Learned estimates of DFT results for possibly hypothetical materials.

We ran ML-r2SCAN+rVV10 with HSE06 band edges on monoclinic V₂O₅(001) covered by hexagonal Be(0001) (remark: this method failed a lab check) and found that its electron barrier is 0.3 eV.
When P63/mmc Co(0001) on Fm-3m ThO2(110) is calculated with ML-r2SCAN+rVV10 with HSE06 band edges (remark: this method failed a lab check), the electron barrier is 2.5 eV.
When tetragonal InGaP₂(112) [zincblende (110)] covered by hexagonal TaS₂(0001), fit 4 is calculated with ML-r2SCAN+rVV10 with HSE06 band edges (remark: this method failed a lab check), the electron barrier is 1.4 eV.
We ran ML-r2SCAN+rVV10 with HSE06 band edges on P-31m Ta2N(10-10) on P212121 GeF2(011) (remark: this method failed a lab check) and found that its electron barrier is 2.3 eV.
When P-3m1 Ag2F(01-11) on P21/m TiS3(001), fit 2 is calculated with ML-r2SCAN+rVV10 with HSE06 band edges (remark: this method failed a lab check), the electron barrier is 0.1 eV.
We ran ML-r2SCAN+rVV10 with HSE06 band edges on orthorhombic BiF₃(100) covered by hexagonal Pt₂B(0001) (remark: this method failed a lab check) and found that its electron barrier is 2.1 eV.
We ran ML-r2SCAN+rVV10 with HSE06 band edges on tetragonal Cu₂ZnGeSe₄(001) covered by cubic HfRu(110) (remark: this method failed a lab check) and found that its electron barrier is 0.3 eV.
When Pm-3m SrHg(100) on Fm-3m CaF2(111) is calculated with ML-r2SCAN+rVV10 with HSE06 band edges (remark: this method failed a lab check), the electron barrier is 2.0 eV.
We ran ML-r2SCAN+rVV10 with HSE06 band edges on rhombohedral CdCl₂(0001) covered by orthorhombic YSi(111) (remark: this method failed a lab check) and found that its electron barrier is 0.1 eV.
We ran ML-r2SCAN+rVV10 with HSE06 band edges on P63/mmc Sr(0001) on R-3m Al4C3(0001) (remark: this method failed a lab check) and found that its electron barrier is 0.4 eV.
When Pm-3m YAg(110) on F-43m GaP(110) is calculated with ML-r2SCAN+rVV10 with HSE06 band edges (remark: this method failed a lab check), the electron barrier is 1.1 eV.
We ran ML-r2SCAN+rVV10 with HSE06 band edges on tetragonal InPS₄(100) covered by cubic HfC(100) (remark: this method failed a lab check) and found that its electron barrier is 1.3 eV.
We ran ML-r2SCAN+rVV10 with HSE06 band edges on R-3m Y2C(0001) on P63mc AlN(0001)A (remark: this method failed a lab check) and found that its electron barrier is 2.8 eV.
When orthorhombic SiS₂(100) covered by rhombohedral Ni₃Se₂(101̄1) is calculated with ML-r2SCAN+rVV10 with HSE06 band edges (remark: this method failed a lab check), the electron barrier is 1.2 eV.
When Fddd TiSi2(001) on P42/nmc HfO2(001) is calculated with ML-r2SCAN+rVV10 with HSE06 band edges (remark: this method failed a lab check), the electron barrier is 1.6 eV.
When hexagonal SrIn₂P₂(0001) covered by hexagonal Ta₅N₆(101̄0), fit 2 is calculated with ML-r2SCAN+rVV10 with HSE06 band edges (remark: this method failed a lab check), the electron barrier is 0.8 eV.